Estimated by a model fitted to DFT

4H-SiC, vacancy-mediated In diffusion on the Si sublattice, 1+ charge state by estimated DFT-r2SCAN => migration barrier 6.48 eV
orthorhombic Hf1 O2 in Pca2_1, Cu-Lu pair (Cu_Hf–Lu_Hf) by ML-predicted DFT-HSE06 (remark: shallow levels aren't counted) => (2-/3-) defect level above the top of the valence band 2.08 eV
monoclinic Ga2O3, Sc-O pair (Sc_Ga–O_i) by ML-predicted DFT-HSE06 (remark: shallow levels aren't counted) => (0/2-) defect level below the bottom of the conduction band 1.14 eV
α-Al2O3 in R-3c, Mn on Al's site next to Sn on Al's site by surrogate DFT-HSE06 => pairing energy (positive means attraction) for Fermi level at the valence band maximum -0.82 eV
quartz (SiO2) in P3_221, C-Te pair (C_O–Te_O) by ML-predicted DFT-HSE06 => pairing energy (positive means attraction) for (C_O–Te_O) (q = +3) from C_O (q = +2) + Te_O (q = +1) 1.13 eV
diamond (C), Al-Ni pair (Al_C–Ni_i) by ML-DFT-HSE06 => pairing energy (positive means attraction) for (Al_C–Ni_i) (q = -1) from Al_C (q = -1) + Ni_i (q = 0) 0.63 eV
zinc-blende GaAs in F-43m, Mo-Te pair (Mo_Ga–Te_As) by surrogate DFT-HSE06 => pairing energy (positive means attraction) for neutral pair from neutral constituents 0.85 eV
m-ZrO2, Si-C pair (Si_Zr–C_i) by estimated DFT-HSE06 (remark: shallow levels aren't counted) => (2+/+) defect level above the top of the valence band 3.12 eV
2H-MoS2, Ga-Ti pair (Ga_Mo–Ti_Mo) by ML-estimated DFT-HSE06 (remark: shallow levels aren't counted) => (-/2-) defect level above the top of the valence band 0.51 eV
wurtzite BeO, Ge-vacancy pair (Ge_Be–V_O) by surrogate DFT-HSE06 => pairing energy (positive means attraction) for (Ge_Be–V_O) (q = -2) from Ge_Be (q = -2) + V_O (q = 0) 4.22 eV
hexagonal GeO2, Zn-Cu pair (Zn_Ge–Cu_i) by ML-estimated DFT-HSE06 => pairing energy (positive means attraction) for (Zn_Ge–Cu_i) (q = +1) from Zn_Ge (q = 0) + Cu_i (q = +1) 2.07 eV
Si-I, C-Ni pair (C_i–Ni_i) by ML-estimated DFT-HSE06 (remark: shallow levels aren't counted) => (0/-) defect level below the bottom of the conduction band 0.16 eV
wurtzite GaN in P63mc, Ta on Ga's site next to interstitial Mn by ML-DFT-HSE06 (remark: shallow levels aren't counted) => (4+/3+) defect level above the top of the valence band 0.76 eV
bixbyite Y2O3, vacancy-mediated P diffusion on the O sublattice, 1+ charge state by estimated DFT-HSE06 => migration barrier 2.05 eV
wurtzite AlN, N-Ni pair (N_Al–Ni_i) by estimated DFT-HSE06 => pairing energy (positive means attraction) for Fermi level in the middle of the gap 2.7 eV
h-BN in P63/mmc, Ca on B's site next to Zr on B's site by estimated DFT-HSE06 => pairing energy (positive means attraction) for Fermi level at the valence band maximum 0.69 eV
HfSiO4 in I41/amd, C on Si's site next to P on Hf's site by ML-predicted DFT-HSE06 => pairing energy (positive means attraction) for (C_Si–P_Hf) (q = -1) from C_Si (q = 0) + P_Hf (q = -1) 1.14 eV